ML estimates for known or invented materials.

When SrCdIn4Te8 (P-4) is calculated with ML-r2SCAN, the r2SCAN E_g w/o SOC is 1.4 eV.